Machine-learning estimates, not calculations

crystal  method  remark  interfacial work of separation [J m⁻²]
film of CdCl2 (0001) (R-3m) on KDyS2 (0001) (R-3m)  ML-predicted r2SCAN+rVV10  -  0.23
Cmcm Sr2Ta2O7(010) on F-43m AlP(100)  ML-predicted r2SCAN+rVV10  -  1.1
LiYF4 (112) covered by Sn (100)  ML-predicted r2SCAN+rVV10  this method failed a lab check: a work of adhesion's change between two substrates  0.28
Pd(001) on N-ended Ta2N(−12−11) (ε-Fe2N structure)  ML-predicted r2SCAN+rVV10  this method has passed no lab check, and failed one on pairs that react  3.99
film of V2C (010) (Pbcn) on CaWO4 (101) (I41/a)  ML-predicted r2SCAN+rVV10  this method failed a lab check: work of separation  1.68
film of ZrC (100) (Fm-3m) on TiC (100) (Fm-3m)  ML-predicted r2SCAN+rVV10  -  2.04
film of K2S (111) (Fm-3m) on PbSe (100) (Fm-3m)  ML-predicted r2SCAN+rVV10  -  0.35
film of NiGe (001) (Pnma) on LaAsTe (001) (Pnma)  ML-predicted r2SCAN+rVV10  this method failed a lab check: work of separation  1.24
film of CdSe (110) (F-43m) on RbHoSe2 (10-14) (R-3m)  ML-predicted r2SCAN+rVV10  -  0.51
film of NiAl (110) (Pm-3m) on Ta2Ni (110) (I4/mcm)  ML-predicted r2SCAN+rVV10  -  4.2
SrF2 (111) covered by Re (0001)  ML-predicted r2SCAN+rVV10  this method failed a lab check: a work of adhesion's change between two substrates  0.47
Pt3Sn(111) on SrF2(110) (fluorite structure)  ML-predicted r2SCAN+rVV10  this method failed a lab check: a work of adhesion's change between two substrates  0.51
P-6m2 WC(10-10) on P-421m BaS3(100)  ML-predicted r2SCAN+rVV10  this method failed a lab check: work of separation  1.19
film of InBi (001) (P4/nmm) on BaCl2 (100) (Pnma)  ML-predicted r2SCAN+rVV10  this method failed a lab check: work of separation  0.31
film of PdCoO2 (0001) (R-3m) on SiO2 (001) (I-42d)  ML-predicted r2SCAN+rVV10  this method failed a lab check: work of separation  2.45
Pm-3m VIr3(100) on I41/amd BaCu2O2(001)  ML-predicted r2SCAN+rVV10  this method failed a lab check: work of separation  2.06
film of Nb3Si2 (100) (P4/mbm) on Al2TiO5 (011) (Cmcm)  ML-predicted r2SCAN+rVV10  this method failed a lab check: work of separation  1.71
I4/mmm Gd2BiO2(101) on F-43m AlAs(111)B  ML-predicted r2SCAN+rVV10  this method failed a lab check: work of separation  1.52
Pm-3m YPd3(100) on Fm-3m RbI(100)  ML-predicted r2SCAN+rVV10  this method failed a lab check: work of separation  0.74
C2/m NbSb2(20-1) on F-43m ZnTe(110)  ML-predicted r2SCAN+rVV10  this method failed a lab check: work of separation  0.4
film of MgCu2 (111) (Fd-3m) on GaSb (111)A (F-43m)  ML-predicted r2SCAN+rVV10  this method failed a lab check: work of separation  1.74
film of NbSe3 (001) (P21/m) on CrSb (0001) (P63/mmc)  ML-predicted r2SCAN+rVV10  -  1.67
film of La (100) (Fm-3m) on BaO (100) (Fm-3m)  ML-predicted r2SCAN+rVV10  this method failed a lab check: work of separation  1.29
film of MoTe2 (001) (P21/m) on PdGe (111) (Pnma)  ML-predicted r2SCAN+rVV10  -  1.16